{"compound": "Hf2C2N", "space_group": "R-3m", "method": "ML-DFT-r2SCAN", "electron-phonon resistivity at 300 K [micro-ohm cm]": 21.8}